Crystal	Space group	Case	Method	Surface energy σ [J m⁻²]
Fe9Co3Ni8Bi3Sb8	P1, #1	(01-1) face	ML-r²SCAN	1.0